formula	theory	remark	work of separation [J/m²]
Se(10-10) grown on CuGaSe2(101)	ML-r2SCAN+rVV10	this method failed a lab check	0.31